Estimated by a model fitted to DFT

c-silicon, Cd$_\text{Si}$–V$_\text{Si}$ complex by ML-estimated HSE06 hybrid DFT (remark: shallow levels aren't counted) => (-/0) defect level above the top of the valence band 0.73 eV
monoclinic zirconia in P2$_1$/c, F$_\text{i}$–O$_\text{i}$ complex by estimated HSE06 hybrid DFT (remark: shallow levels aren't counted) => (3-/-) defect level above the top of the valence band 2.6 eV
wurtzite aluminum nitride, migration of the iron interstitial, 3+ charge state by surrogate HSE06 hybrid DFT => migration barrier 2.13 eV
h-boron nitride, C$_\text{B}$–In$_\text{B}$ complex by ML-estimated HSE06 hybrid DFT => E$_b$ (neutral pair from neutral constituents, positive means attraction) 0.62 eV
4H-silicon carbide, Si$_\text{C}$–Mn$_\text{i}$ complex by estimated HSE06 hybrid DFT => E$_b$ (neutral pair from neutral constituents, positive means attraction) 0.38 eV
beta-gallium oxide in C2/m, Ca$_\text{Ga}$–Sb$_\text{Ga}$ complex by estimated HSE06 hybrid DFT => E$_b$ (Ca$_\text{Ga}^{-}$ + Sb$_\text{Ga}^{2+}$ → (Ca$_\text{Ga}$-Sb$_\text{Ga}$)$^{+}$, positive means attraction) 0.91 eV
monoclinic hafnium oxide, P$_\text{Hf}$–Si$_\text{O}$ complex by ML-HSE06 hybrid DFT (remark: shallow levels aren't counted) => (5+/7+) defect level above the top of the valence band 1.38 eV
wurtzite gallium nitride in P6$_3$mc, As$_\text{N}$–Hf$_\text{Ga}$ complex by ML-HSE06 hybrid DFT => E$_b$ (Fermi energy at mid-gap, positive means attraction) -0.17 eV
antiferrodistortive strontium titanate, Sc$_\text{Sr}$–W$_\text{Ti}$ complex by ML-estimated HSE06 hybrid DFT (remark: shallow levels aren't counted) => (2+/3+) defect level above the top of the valence band 3.04 eV
beta-Si3N4 in P63/m, Ca on Si's site next to Te on N's site by ML-estimated HSE06 hybrid DFT => E$_b$ (Ca$_\text{Si}^{2-}$ + Te$_\text{N}^{+}$ → (Ca$_\text{Si}$-Te$_\text{N}$)$^{-}$, positive means attraction) 1.92 eV
alpha-alumina, Cu$_\text{i}$–O$_\text{i}$ complex by ML-predicted HSE06 hybrid DFT => E$_b$ (Cu$_\text{i}^{+}$ + O$_\text{i}^{-}$ → (Cu$_\text{i}$-O$_\text{i}$)$^{0}$, positive means attraction) 1.54 eV
bixbyite In2O3 in Ia-3, Be on In's site next to a vacancy of O by ML-estimated HSE06 hybrid DFT => E$_b$ (Be$_\text{In}^{-}$ + V$_\text{O}^{2+}$ → (Be$_\text{In}$-V$_\text{O}$)$^{+}$, positive means attraction) 1.74 eV
rutile germanium dioxide, migration of the vanadium interstitial, 2+ charge state by estimated r2SCAN meta-GGA => migration barrier 1.44 eV
monoclinic InGaZnO$_4$ (IGZO) in P2/m, As$_\text{O}$–Si$_\text{Ga}$ complex, modeled as an ordered alloy by ML-estimated HSE06 hybrid DFT => E$_b$ (Fermi energy at mid-gap, positive means attraction) -0.04 eV
cuprite cuprous oxide, migration of the titanium interstitial, 2+ charge state by estimated HSE06 hybrid DFT => migration barrier 0.94 eV
bulk 2H-tungsten disulfide, migration of the yttrium interstitial, 1+ charge state by ML-estimated HSE06 hybrid DFT => migration barrier 1.44 eV
wurtzite beryllium oxide, diffusion of beryllium-site rhenium via beryllium vacancies, 1- charge state by ML-estimated HSE06 hybrid DFT => migration barrier 2.64 eV
molybdenite (molybdenum disulfide) in P6$_3$/mmc, C$_\text{S}$–Sn$_\text{Mo}$ complex by ML-HSE06 hybrid DFT (remark: shallow levels aren't counted) => (-/0) defect level below the bottom of the conduction band 1.21 eV
zinc-blende cadmium telluride, Be$_\text{Cd}$–In$_\text{Cd}$ complex by ML-predicted HSE06 hybrid DFT => E$_b$ (neutral pair from neutral constituents, positive means attraction) 0.07 eV
hexagonal La2O3 in P-3m1, Ag on La's site next to interstitial O by ML-estimated HSE06 hybrid DFT (remark: shallow levels aren't counted) => (2-/0) defect level above the top of the valence band 1.42 eV
MgO in Fm-3m, Re migration by the interstitial mechanism, rock-salt, charge +3 by ML-predicted r2SCAN meta-GGA => migration barrier 1.8 eV